The numbers that follow are not calculations or measurements: all are machine-learned estimates of what the specified method would give. Some random noise has been added.

Turning to the N_i defect and an extra Au atom between lattice sites on neighbouring sites in ZrSiO4 (I41/amd), the ML-predicted HSE06 complex binding energy (sum of the two neutral formation energies minus that of the neutral pair) amounts to 1.4 eV.
Next is the Pd_Ti substitutional defect next to the V_O defect in TiO2 (I41/amd), where ML-predicted HSE06 puts the binding energy (cost of moving the two defects far apart, all species neutral) at about 3.7 eV.
The pair binding energy (energy of the isolated neutral defects minus that of the neutral pair) obtained with ML-predicted HSE06 for the 1NN complex of Cr at an interstitial site with interstitial S in InGaAs2 is about 0.9 eV.
ML-predicted HSE06 puts the neutral-pair binding energy (positive when the pair is more stable than its separate neutral parts) for the 1NN complex of C at a site normally held by O with Fe on the Ti sublattice in rutile TiO2 at about 2.03 eV.
Property: neutral binding energy (referenced to the two isolated neutral defects, positive if pairing is favoured); system: interstitial Mn with an empty O lattice site as its nearest neighbour in Al2O3 (C2/m); ML-predicted HSE06 value: about 3.6 eV.
[ML-predicted HSE06] The pair stabilization energy (energy saved by combining two neutral defects into a neutral complex) for interstitial Co and a single Mo atom replacing B in adjacent positions in the bulk hexagonal BN lattice is 2.22 eV.
